# Predictions of a model fitted to DFT for materials that may not exist

With ML-HSE06 with spin–orbit coupling, we obtain for the In0.5625Al0.1875Ga0.25As0.5P0.5/Hg0.625Zn0.375S0.75Te0.25 heterojunction on InAs(110) (remark: this method failed a lab check) a conduction-band offset (second layer minus the first layer) of -0.5 eV.